# Surrogate-model predictions for real and hypothetical materials (not simulated directly)

We ran ML-r2SCAN+rVV10 on SrAu₂S₂ (space group I4₁/amd) and found that its hole mass (along c) is 1.26 m_e. We ran ML-r2SCAN+U on Fe2Cu13Sb2HPdO20 (space group P3) and found that its hole mass (along c) is 7.3 m_e. When N3H (space group P21) is calculated with ML-r2SCAN, the hole mass (along c) is 6.9 m_e. When TlCrWO₆ (space group P3̄1c) is calculated with ML-r2SCAN, the hole mass (along c) is 6.5 m_e.